Machine-learning estimates for known or invented materials

compound  space group  theory  bulk modulus −V(∂P/∂V) [GPa]
La3FeSi3Ge2  P-62m, #189  ML-r2SCAN  75
Ba8RhAu3  R-3m, #166  ML-r²SCAN+rVV10  12
Cd(GaH4)2  P63/m, #176  ML-r2SCAN  17
NbV2Ta3  P4/mmm, #123  ML-r2SCAN  172
Nd5P2O10Cl  C2/m  ML-r2SCAN  107
Co2B3  P63/mmc, #194  ML-r2SCAN  287
HfRhNiPt  Pmmm, #47  ML-r2SCAN  229
Ag7AsSe6  C2/m, #12  ML-r2SCAN  46
HgGeSiO5  C2/c, #15  ML-r²SCAN+rVV10  143
ScVMn4  F-43m, #216  ML-r2SCAN  64
Ba5As2O2  P4/mmm, #123  ML-r²SCAN+rVV10  44
Hf4CrRu3  P4/mmm  ML-r2SCAN  179
V8Ni3Ir9Pd8  P-3m1, #164  ML-r2SCAN  255
LaPtNiGe2  P4/nmm, #129  ML-r2SCAN  131
MgIn5S8  R-3m  ML-r2SCAN  64
Ba12ScTi3Ni14Rh10  R3m  ML-r2SCAN  47
Sc2Ru3Si4  P21/c, #14  ML-r2SCAN  180
LaIr2Ag  Cmcm, #63  ML-r2SCAN  135
Be3VN3  Cmcm, #63  ML-r2SCAN  219
Ti3PtAl2C  P2/c, #13  ML-r2SCAN  162
gallium vanadate  C2/m, #12  ML-r²SCAN+U  166
Zr7Al8Cr2Fe8Ir7  C2/c, #15  ML-r2SCAN  165
SrAuAl3  I4mm, #107  ML-r2SCAN  73
Hf5Zr3RhC6  C2/m  ML-r2SCAN  194
La8CoRh2Cu  P2/m  ML-r2SCAN  35
scheelite-type strontium chromate  -  ML-r2SCAN  74
HfZr9Ni4As5  Immm, #71  ML-r2SCAN  145
Ti3PdAg2  R-3m, #166  ML-r2SCAN  128
Y2Ir4Ga3Sn  P-4m2, #115  ML-r2SCAN  152
MnPtF6  R-3  ML-r²SCAN+U  27
LuSiBO5  P21/c, #14  ML-r2SCAN  164
MnInAsS4  P21/c, #14  ML-r²SCAN+rVV10  36